* TiSi contact on ZnO(101̄0): ML-r2SCAN with HSE06 band edges (remark: this method failed a lab check) electron barrier height -0.17 eV
* RuB₂ contact on ZnO(101̄0): ML-r2SCAN with HSE06 band edges (remark: this method failed a lab check) electron barrier height -0.21 eV
* V₃B₂ contact on InGaP₂(110): ML-r2SCAN with HSE06 band edges (remark: this method failed a lab check) electron barrier height 0.75 eV
* Ni₃Si contact on In₂AsP(110): ML-r2SCAN with HSE06 band edges (remark: this method failed a lab check) electron barrier height -0.11 eV